# Predictions of a model fitted to DFT

## SrCaNiWO₆ (Pc)
ML-r2SCAN+U, with HSE06's ε∞ results
total (electronic + ionic) dielectric constant: 18.7

## P4/nmm LaSF(001) on P212121 BaGeO3(001)
ML-r2SCAN+rVV10 results
remark: this method failed a lab check
ideal work of separation: 0.62 J/m2

## Ag₂IF(H₂O) (2L)
ML-r2SCAN+rVV10 results
remark: this method failed a lab check
W_sep: 0.568 J/m2

## Au2Pb on Si(110)
ML-r2SCAN with HSE06 band edges results
remark: this method failed a lab check
n-type Schottky barrier: 0.73 eV

## Y₂MnSe₄ (Fd3̄m)
ML-r2SCAN+rVV10 results
electron band mass: 0.47 m0

## amorphous Hf–Sc–Bi–O (23.9 at.% Hf, 7.4 at.% Sc, 3.9 at.% Bi and 64.8 at.% O)
ML-r2SCAN+rVV10 results
remark: a learned potential made the glass
density (d): 8.46 g/cm³

## La4Sc8In6B2Ir11 (Fddd), (001) surface
ML-RPBE results
CH₃ adsorption energy (RPBE): 0.52 eV

## amorphous Si–B–Al–O (16.2 at.% Si, 14.7 at.% B, 5.9 at.% Al and 63.2 at.% O)
ML-r2SCAN with HSE06's shift results
remark: a learned potential made the glass; this method failed a lab check
predicted Eg (Tauc): 7.51 eV

## ZnInAsTe (Cc)
ML-r2SCAN+rVV10 results
remark: without LO-TO splitting
maximum zone-center phonon frequency (no LO-TO splitting): 226 cm-1

## In₃TeSe₃ (R3̄), (213̄4) surface
ML-r2SCAN+rVV10 results
work function: 4.83 eV

## InPS (Pca21)
ML-HSE results
predicted band gap: 1.42 eV

## Fr₃La₂AcSe₆ (C2/m)
ML-r2SCAN+rVV10 results
heat of formation: -2.06 eV per atom

## La₂AlVO₆ (P2₁/c)
ML-r2SCAN+U results
shear modulus: 92 GPa

## Cu(111) on BaF2(110) (fluorite structure)
ML-r2SCAN+rVV10 results
remark: this method failed a lab check
ideal work of separation: 0.38 J/m2

## La₆In₅Au (P6̄c2)
ML-r²SCAN results
heat of formation: -0.65 eV per atom

## Tb₇Zr₂Sb₇Pd₅Pt₁₂ (P3)
ML-r²SCAN results
remark: 4f levels left out
predicted band gap: 0.00 eV

## CsSm(CO3)2 (C2/c), Ca on Sm's site
ML-r2SCAN with HSE06 band edges results
remark: further charges may be stable; 4f levels left out
(+/0) thermodynamic transition level above the valence band edge: 0.75 eV

## Ni₁₅Ti₂Te₁₉ (P1̄)
ML-r2SCAN+U results
predicted band gap: 0.00 eV

## AgCu2PO4 (Pm-3), at 300 K
ML-r2SCAN+rVV10 results
isotopically pure lattice thermal conductivity: 0.96 W m-1 K-1

## crystalline Hf₃Pd on top of a-Al₂O₃, with 4.5 O/nm² at the interface
ML-r²SCAN results
remark: a learned potential made the glass
unrelaxed W_sep: 3.25 J/m2

## Mn₃Al₁₅Zn₃Ir (Pnma)
ML-r²SCAN results
bulk modulus B0: 100 GPa

## TmRuInO (P4/nmm), (102) surface
ML-r²SCAN results
work function: 3.77 eV

## Fm-3m ZrO2(110) on Fm-3m Mg2Sn(111)
ML-r2SCAN+rVV10 with HSE06 band edges results
VBO (film − the substrate): -4.60 eV

## Ag₂ZrS₃ (P1)
ML-HSE results
predicted band gap: 1.61 eV

## LaIrO₃ (Pnma), absolute temperature 300 K
ML-r²SCAN results
isotopically pure lattice thermal conductivity: 6.7 W m-1 K-1

## Al0.375Ga0.625As0.8125P0.1875/In0.625Ga0.375P on InP(001)
ML-HSE06 with spin–orbit coupling results
remark: this method failed a lab check
CBO (second layer − the first layer): -0.22 eV

## amorphous Si–Y–Al–O–N (21.6 at.% Si, 9.4 at.% Y, 8.2 at.% Al, 43.2 at.% O and 17.6 at.% N)
ML-r2SCAN+rVV10 results
remark: a learned potential made the glass
density (d): 3.47 g/cm³

## PdTi2O6 (P42/mnm)
ML-r²SCAN results
electron band mass: 0.87 m0

## Ge₄MoS₇O₃₂ (Pna2₁), (310) surface
ML-r²SCAN results
γ_surf: 0.62 J/m2

## Ni(100) contact on InF₃(112̄0), fit 2
ML-r2SCAN+rVV10 with HSE06 band edges results
remark: this method failed a lab check
n-type Schottky barrier: 1.09 eV

## Y₂AuZn₄Ga₃ (P4̄m2), (111) surface
ML-r²SCAN results
γ_surf: 1.18 J/m2

## Li3LaAs2 (Pbcn)
ML-r²SCAN results
remark: without LO-TO splitting
maximum zone-center phonon frequency (no LO-TO splitting): 416 cm-1